Estimates for ideal, clean interfaces

tetragonal Sn(110)/C15 LuIr2(110) interface; ML-predicted r²SCAN+rVV10; interfacial work of separation 3.27 J m-2
rhombohedral Sb(0001)/cubic SrO(100) interface; ML-predicted r²SCAN+rVV10 (remark: this method failed a lab check: work of separation); interfacial work of separation 0.38 J m-2
P63mc CdBr2(0001) on F-43m GaN(111)A; ML-predicted r²SCAN+rVV10; interfacial work of separation 0.88 J m-2
hexagonal Tm(10-11)/cubic ZrRu(100) interface; ML-predicted r²SCAN+rVV10; interfacial work of separation 4.17 J m-2
In(101)/Ti-terminated Ti2SnC(0001) (211 MAX type) interface; ML-predicted r²SCAN+rVV10 (remark: this method has passed no lab check, and failed one on pairs that react); interfacial work of separation 3.13 J m-2
B2 HoRh(110)/tetragonal CuAl2(110) interface; ML-predicted r²SCAN+rVV10; interfacial work of separation 2.92 J m-2
Pm-3m Pd3Sn(111) on Fm-3m Rh(111); ML-predicted r²SCAN+rVV10; interfacial work of separation 3.63 J m-2
cubic Sc3InN(110)/L12 Ni3Si(110) interface; ML-predicted r²SCAN+rVV10; interfacial work of separation 3.89 J m-2
cubic TaN(100)/rhombohedral KDyS2(10-11) interface; ML-predicted r²SCAN+rVV10 (remark: this method failed a lab check: work of separation); interfacial work of separation 0.77 J m-2
hexagonal Ho(10-11)/trigonal Ni2In3(01-11) interface; ML-predicted r²SCAN+rVV10; interfacial work of separation 2.66 J m-2
tetragonal MoSi2(110)/fcc Pt(111) interface; ML-predicted r²SCAN+rVV10; interfacial work of separation 4.51 J m-2
I4/mcm Ir3Si(110) on I41/amd TiO2(101); ML-predicted r²SCAN+rVV10 (remark: this method failed a lab check: work of separation); interfacial work of separation 1.57 J m-2
cubic CaSe(100)/rhombohedral Ba2PCl(10-14) interface; ML-predicted r²SCAN+rVV10; interfacial work of separation 0.5 J m-2
L21 Co2FeAl(110)/tetragonal ZnGeAs2(110) interface; ML-predicted r²SCAN+rVV10 (remark: this method failed a lab check: work of separation); interfacial work of separation 2.38 J m-2
I-42m Cu2HgSiTe4(001) on R-3m KPrS2(10-14); ML-predicted r²SCAN+rVV10; interfacial work of separation 0.55 J m-2
cubic Ca(110)/tetragonal CuInS2(110) interface; ML-predicted r²SCAN+rVV10 (remark: this method failed a lab check: work of separation); interfacial work of separation 2.22 J m-2